Surrogate-model predictions

ML-predicted r²SCAN+rVV10 gives P63/mmc Cd(0001) on P42/mnm IrO2(100) a separation work of 1.66 J/m2.

ML-predicted r²SCAN+rVV10 predicts that a film of Sr2B2O5(001) on HgCdO2(11-1) has a separation work of 0.77 J/m2.

ML-predicted r²SCAN+rVV10 predicts that a film of Co2MnGa(110) on TaNi2(001) has a separation work of 4.34 J/m2.

ML-predicted r²SCAN+rVV10 gives a film of NbAu2(11-20) on LaOF(001) (remark: this method failed a lab check: work of separation) a separation work of 1.29 J/m2.